| compound | symmetry | method | plasma frequency [eV] |
|---|---|---|---|
| Rh2Sc13 | P-1 | ML-r²SCAN | 1.4 |
| PdRhSnZn | I-4m2 | ML-r²SCAN | 6.4 |
| As4Ca2PtTi3 | R-3m | ML-r²SCAN | 2.0 |
| GeRh2Y6 | Immm | ML-r²SCAN | 1.6 |